At the ML-r2SCAN+rVV10 level, Pr3Cu8TiNb3O13 in C2 shows a formation energy per atom of -2.21 eV atom⁻¹.